Surrogate-model predictions for real and hypothetical materials (not calculations)

Q: What does ML-r2SCAN meta-GGA give for the (20-1) surface plane of LiInP2O7 (lithium indium diphosphate) [P2/m]?
A: The surface energy γ is 0.70 J/m^2.

Q: What does ML-r2SCAN meta-GGA give for Ni2Sb13WO26 [P21/c]?
A: The B0 is 40.6 GPa.

Task: estimate the ML-DD-RSH-CAM result for a Si-for-As substitution (Si_{As}) in tetragonal arsenic pentoxide (remark: further charges may be stable).
Answer: (+1/0) donor level above the valence band 0.92 eV

Task: estimate the ML-r2SCAN meta-GGA result for the Dy5Ba2Ge2B2C7(100) surface [Pmn21].
Answer: work function Φ 2.74 eV

Q: What does ML-r2SCAN meta-GGA give for NbIr3 on top of H-terminated diamond(001)?
A: The specific interface energy γi is 3.10 J/m^2.

Q: What does ML-r2SCAN meta-GGA give for the Mo4Al5Mg15(011) surface [Amm2]?
A: The work function Φ is 3.71 eV.

Task: estimate the ML-r2SCAN+rVV10 result for amorphous B54N32Sb14 at 2.322 g/cm³ (remark: a learned potential made the glass).
Answer: ΔE_form -0.49 eV per atom

Q: What does an ML model of a dielectric-dependent hybrid + SOC give for the β-Al1.25Ga0.75O3/β-Al1.5Ga0.5O3 heterojunction, (−201) orientation, at the in-plane lattice constant of β-Ga2O3 (remark: this method failed a lab check)?
A: The VBO (β-Al1.25Ga0.75O3 relative to β-Al1.5Ga0.5O3) is 0.08 eV.

Task: estimate the ML-r2SCAN with HSE06 band edges result for a Si-on-Ni antisite (Si_{Ni}) in NiSi2O10V2 [P21/c] (in the growth that favours it most) (remark: further charges may be stable).
Answer: defect formation enthalpy with the Fermi energy at midgap 1.66 eV

Q: What does ML-HSE06 hybrid DFT give for CrGe6O4N6H4 [P21/c]?
A: The estimated band gap is 2.99 eV.

Task: estimate the ML-r2SCAN+rVV10 with HSE06 band edges result for RbLuSe2(0001) (R-3m)/BN(0001) (P63/mmc).
Answer: VBO (RbLuSe2 relative to BN) 4.90 eV

Q: What does ML-HSE06 hybrid DFT give for an interstitial H atom (H_{i}) in SnAg2PoS2 [Cmc21] (remark: further charges may be stable)?
A: The (+1/0) donor level above the valence band is 0.80 eV.